# Machine-learning estimates for known or invented materials (not simulated directly)

With ML-HSE06 with spin–orbit coupling, we obtain for the In0.3125Ga0.6875P/In0.0625Al0.9375P0.6875Sb0.3125 heterojunction, (001) orientation, at the in-plane lattice constant of GaP (remark: this method failed a lab check) a CBM of the second layer relative to the first layer of -0.56 eV.
With ML-r2SCAN+rVV10, we obtain for V2C(111) covered by Pb(111) (remark: this method failed a lab check) a W_sep of 2.02 J/m2.
With ML-r2SCAN+rVV10, we obtain for P42/mnm NiF2(100) on Pm-3n V3Ge(110) (remark: this method failed a lab check) a W_sep of 2.80 J/m2.
With ML-r2SCAN+U, we obtain for cubic Sc3SiO6 (Ia-3) (remark: without LO-TO splitting) a highest Γ-point phonon frequency of 761 1/cm.
Calculations on WSi2(101) covered by Sr(111) with ML-r2SCAN+rVV10 (remark: this method failed a lab check) yield a W_sep of 2.24 J/m2.
Calculations on tetragonal Zn9In2Ga (P4/mmm) with ML-r²SCAN yield a formation energy of 0.09 eV per atom.
Calculations on Ni2Si on SiGe(001) with ML-r2SCAN with HSE06 band edges (remark: this method failed a lab check) yield a φBn of 0.71 eV.
With ML-r2SCAN and r2SCAN+rVV10, we obtain for monoclinic mercurous tungstate (Hg2WO4) (C2/c) a total (electronic + ionic) dielectric constant of 15.9.
With ML-r2SCAN+rVV10 with HSE06 band edges, we obtain for CuAlO2(01−12) covered by Pt(001) a φBn of 2.23 eV.
With ML-r²SCAN, we obtain for monoclinic La2Pd2In (C2/c) a resistivity ρ at 300 K of 96 μΩ·cm.
With ML-r2SCAN+rVV10, we obtain for amorphous La52Hf25Al19S4 oxynitride with 45% N (remark: a learned potential made the glass) an energy of formation of -2.66 eV per atom.
Calculations on the (001) surface plane of tetragonal ScGa6Al (P4/mmm) with ML-r²SCAN yield a work function Φ of 4.30 eV.